Predictions of a model fitted to DFT (not simulated directly).

Formula	Symmetry	Case	Method	Remark	Result
tantalum (Ta)	Fm-3m, no. 225	dilute Zn solute	ML-r2SCAN meta-GGA	-	solution enthalpy referenced to the pure solute element 0.25 eV
GaN–a-Ge0.7Zr0.3O2 interface	-	-	ML-r2SCAN with hybrid band edges	a learned potential made the glass; this method failed a lab check	conduction-edge offset (barrier for electrons) 1.39 eV